Output of a DFT surrogate for real and hypothetical materials

SrPd₂Cu₂ (space group C2/m); ML-DFT (r2SCAN); states at the Fermi level: 0.324 per eV per atom
ordered Rb₀.₅Li₀.₅Se₂ (space group P2₁2₁2₁), N(Se) center, in the growth that favours it most; ML-r2SCAN+rVV10 with HSE06 band edges (remark: further charges may be stable); formation energy with Fermi level at valence band top (charge 0): 3.23 eV
Na₂KPb₂Cl₇ (space group Imm2); ML-r2SCAN+rVV10 shifted to the HSE06 gap; birefringence at 589 nm: 0.068
Cs2CaPtCl6 (space group I4/mmm); ML-DFT (r2SCAN); r2SCAN gap without the coupling: 2.05 eV
DyPdHf (space group Pnma); ML-DFT (r2SCAN); resistivity times mean free path along best axis: 17.7 ×10⁻¹⁶ Ω m²
Mg₅Pt₂Al (space group P6₃/mmc); ML-DFT (r2SCAN); permittivity at 633 nm (ε1): -11.6
FeNi₂Pt (space group I-4m2); ML-DFT (r2SCAN); resistivity times mean free path: 8.7 ×10⁻¹⁶ Ω m²
Ta₈V (space group I4/mmm); ML-DFT (r2SCAN); lead of parallel spins over the best other order: -24 meV per magnetic atom